| formula | symmetry | case | theory | remark | result |
|---|---|---|---|---|---|
| Bi2V4O13 | C2/c | O vacancy | ML-DD-RSH-CAM | further charges may be stable | transition level above valence band (0/-1) 3.9 eV |
| K4 Mo4 O16 Th1 | C2/c | K vacancy | ML-r2SCAN with HSE06 band edges | further charges may be stable | transition level above valence band (0/-1) 1.4 eV |
| Cr7 N8 Sc1 | Fm-3m | - | ML-DFT-r2SCAN | - | formation energy -1.0 eV/atom |
| AcRuO3 | Pnma | Ru and Ac on each other's sites, charge: 0 | ML-r2SCAN+U | - | energy to exchange two nearby atoms 4.3 eV |
| a-MgO$_{0.73}$P$_{0.18}$/GaN insulator-semiconductor interface | - | - | ML-r2SCAN with hybrid band edges | a learned potential made the glass; this method failed a lab check | electron barrier 0.5 eV |
| Cu1 Li4 O6 Te1 | Cc | - | ML-DFT-r2SCAN | - | shear modulus 55 GPa |
| Ce1 Mg1 N2 | Pnma | interstitial Ce | ML-DFT-HSE06 | further charges may be stable | transition level above valence band (+1/0) 1.9 eV |
| AgIr on amorphous HfSiO4 with 4.5 O/nm² between them | - | - | ML-DFT-r2SCAN | a learned potential made the glass | unrelaxed work of separation 1.5 J/m² |
| Co1 Cs3 H5 | I4/mcm | - | ML-DFT-HSE06 | - | predicted band gap 3.2 eV |
| In$_{0.625}$Ga$_{0.375}$As$_{0.25}$P$_{0.75}$/In$_{0.5625}$Al$_{0.4375}$As$_{0.9375}$P$_{0.0625}$ heterostructure grown on InP(001) | - | - | ML-HSE06 + SOC | this method failed a lab check | hole barrier from the first layer into the second 0.0 eV |
| Hf1 In4 Ni3 Sr2 | P-4m2 | - | ML-DFT-r2SCAN | - | plasma frequency 3.4 eV |
| Ge3N2Te6 | R-3m | - | ML-r2SCAN+rVV10 | - | bulk modulus 40 GPa |
| In0.5Al0.5As/In0.9375Ga0.0625As0.5P0.5 on AlP(001) | - | - | ML-HSE06 + SOC | this method failed a lab check | hole barrier from the first layer into the second -0.1 eV |
| Pb1 Sn1 Te2 | R3m | - | ML-r2SCAN+rVV10 | without LO-TO splitting | highest zone-center phonon 131 cm-1 |
| Ag2 In1 Mg8 | Imm2 | - | ML-DFT-r2SCAN | - | predicted band gap 0.0 eV |
| Ag | Fm-3m | dilute Sc solute | ML-DFT-r2SCAN | - | heat of solution from its element -0.5 eV |
| Rh3 Sn2 Y1 | P6$_{3}$/mmc | - | ML-r2SCAN+rVV10 | - | shear modulus 59 GPa |
| O6 Pa1 Pb2 Rb3 | P-3m1 | - | ML-DFT-HSE06 | - | predicted band gap 3.8 eV |
| Si(001)–PtPb$_{4}$ interface | - | - | ML-r2SCAN with HSE06 band edges | this method failed a lab check | electron barrier 0.7 eV |
| Cs3 S8 Tl1 W2 | P-3m1 | (01-11) surface plane, from the bulk band edges | ML-DFT-HSE06 | - | ionization potential 5.5 eV |
| Mo3 Ru1 V3 | P2$_{1}$/m | - | ML-DFT-r2SCAN | - | predicted band gap 0.0 eV |
| CaYSc | C2/m | (011) surface | ML-DFT-r2SCAN | - | surface energy 0.8 J/m2 |
| diamond(001)–TiCr$_{2}$ interface | - | - | ML-r2SCAN with HSE06 band edges | this method failed a lab check | electron barrier 3.8 eV |
| Ti2Nb3Zn3 | Pmmm | (001) surface | ML-DFT-r2SCAN | - | work function 4.1 eV |